At the ML-r2SCAN with HSE06's shift level, amorphous Ta62Zr22Nb16 oxide (remark: a learned potential made the glass; this method failed a lab check) shows an estimated band gap energy by the Tauc method of 4.5 eV.
At the ML-r2SCAN+U and HSE06 level, NiCrZr(PO4)3 (space group C2/c, No. 15) shows a static εr of 9.
At the ML-r2SCAN meta-GGA level, the Sc-Co-Ni compound Sc6CoNi5 (space group Cmmm, No. 65) shows a ΔHf of -0.4 eV atom⁻¹.
According to ML-r2SCAN+rVV10, FrRbNp2Te2Se2 (space group P-1, No. 2) has an effective mass of electrons of 0.5 m0.
At the ML-HSE06 hybrid DFT level, the cesium cobalt fluoride CsCoF6 (space group C2/m, No. 12) shows an estimated band-gap energy of 3.0 eV.
According to ML-r2SCAN+rVV10 with HSE06 band edges, Li on Y's site in SrYLiTe3 (space group Cmcm) (in the growth that favours it most) (remark: further charges may be stable) has an energy of defect formation with the Fermi level at the gap centre of 0.7 eV.
At the ML-r2SCAN+rVV10 level, NpOF4 (space group I4/m) (at 300 K) shows a κ_lat without phonon-isotope scattering of 2.5 W/mK.
According to ML-r2SCAN with HSE06's shift, amorphous 53.5Al2O3-42.5ZrO2-3.9Ta2O5 (mol%) (remark: a learned potential made the glass; this method failed a lab check) has an estimated band gap energy by the Tauc method of 5.3 eV.
According to ML-r2SCAN+rVV10 with HSE06 band edges, a Pm-3m LaSn3(100) contact to P-3m1 ZrSe2(0001) (remark: this method failed a lab check) has a barrier height ΦBn of 0.1 eV.
At the ML-r2SCAN+rVV10 with HSE06 band edges level, Ir(001) on ZnTiO3(0001) (ilmenite structure) shows a barrier height ΦBn of 2.3 eV.
At the ML-r2SCAN meta-GGA level, amorphous Cu94P6 oxide (remark: a learned potential made the glass) shows an εs of 13.
At the ML-r2SCAN+rVV10 level, a-Ga40As37Se23 (remark: a learned potential made the glass) shows a density (d) of 5.0 g/cm^3.
At the ML-HSE06 hybrid DFT level, the (021) surface of Tl2C2O4 (space group Pbam) (from the bulk band edges) shows a VBM depth below vacuum of 6.3 eV.
According to ML-r2SCAN meta-GGA, the Sc-Ni-Rh compound ScNiRh (space group Imma, No. 74) has an estimated band-gap energy of 0.0 eV.
According to ML-r2SCAN meta-GGA, Ti9ZnIr2 (space group P4/mmm) has an estimated band-gap energy of 0.0 eV.
According to ML-r2SCAN+rVV10, Rb3LiU3S8 (space group R-3m) has a hole effective mass of 8 m0.
At the ML-r2SCAN meta-GGA level, the thorium gallium germanide ThGaGe2 (space group P-3m1, No. 164) shows a shear modulus μ of 33 GPa.
According to ML-r2SCAN meta-GGA, Ac4YSi3N (space group Pmm2) has a bulk resistivity at room temperature of 120 μΩ·cm.
At the ML-r2SCAN with HSE06 band edges level, the antimony vacancy in ZnAlSeSb (space group Cc, No. 9) (remark: further charges may be stable) shows a (0/1−) CTL above the VBM of 0.8 eV.
At the ML-r2SCAN+rVV10 level, Ca3AlGeTe2 (space group R3m, No. 160) shows an ωp of 1.9 eV.
According to ML-r2SCAN meta-GGA, Cu8SnS8 (space group P42/m) has an ωp of 2.3 eV.
According to ML-r2SCAN+rVV10, P6422 TaSi2(0001)/F-43m SiGe(110) (remark: this method failed a lab check) has a work of separation W_sep of 2.5 J/m2.
At the ML-r2SCAN+rVV10 level, a-Nb0.52Zr0.48O0.904N0.904 (remark: a learned potential made the glass) shows a density (d) of 5.5 g/cm^3.
At the ML-r2SCAN+rVV10 level, the Al-terminated Ta2AlC(0001)–Pt(111) interface (remark: this method failed a lab check) shows a work of separation W_sep of 5.1 J/m2.
At the ML-r2SCAN+rVV10 level, AgCuIn2Te2Se2 (space group C2) shows an estimated band-gap energy of 0.2 eV.
At the ML-r2SCAN+rVV10 level, a-Si75C16Y9 (density 2.176 g/cm³) (remark: a learned potential made the glass) shows an E_form of 0.1 eV atom⁻¹.
According to ML-r2SCAN meta-GGA, Zn2SiS2 (space group Cm, No. 8) has a hole effective mass of 0.5 m0.
According to ML-r2SCAN+rVV10, SiH18C10N6Cl2O6 (space group P21) has a ΔHf of -0.5 eV atom⁻¹.
According to ML-r2SCAN with hybrid band edges, Si with an a-Al0.7Zr0.3O1.65 overlayer (remark: a learned potential made the glass; this method failed a lab check) has an electron barrier from Si into Al0.7Zr0.3O1.65 of 1.5 eV.
According to ML-r2SCAN+rVV10, the niobium nickel sulfide NbNiS2 (space group P21/c, No. 14) has a ΔHf of -0.9 eV atom⁻¹.
According to ML-r2SCAN meta-GGA, the Ba-Ni-Ir compound Ba2Ni2Ir (space group R-3m, No. 166) (remark: without LO-TO splitting) has a highest Γ-point phonon frequency of 246 cm-1.
According to ML-r2SCAN meta-GGA, the Ca-Zn-Ga compound Ca3Zn9Ga2 (space group Immm, No. 71) has an incompressibility of 62 GPa.